Neural-network predictions for materials that may not exist (not simulated directly).

When orthorhombic SrSc2Se4 in Pmmn is calculated with ML-r2SCAN+rVV10 (remark: without LO-TO splitting), the top zone-centre optical mode is 293 cm-1.
When orthorhombic Fe3B8Ru in Immm is calculated with ML-DFT-r2SCAN, the resistivity ρ at 300 K is 18.0 micro-ohm cm.
When amorphous Hf64Zr36 oxynitride with 41% N is calculated with ML-r2SCAN+rVV10 (remark: a learned potential made the glass), the E-modulus is 159 GPa.
We ran ML-r2SCAN+rVV10 on the (001) facet of tetragonal ZrAg2 in I41/amd and found that its electron work function is 4.26 eV.